Learned estimates of DFT results for real and hypothetical materials (not simulated directly):

With ML-DFT (r2SCAN), we obtain for monoclinic C5H7N5O2S (space group #14) a clamped-ion permittivity ε_∞ computed with the r2SCAN functional of 2.89.